Machine-learning estimates, not calculations

Within estimated r2SCAN+rVV10, R-3m RbSmS2(10-14) on R-3m RbLuS2(10-14) is found to have a work of separation of 1 J/m².